Values estimated by a neural network for real and hypothetical materials (not first-principles results):

ML-DFT (r2SCAN) run on crystalline Au3Ta on amorphous ZrO2 (remark: a learned potential made the glass; this method failed a lab check) finished: effective work function = 4.2 eV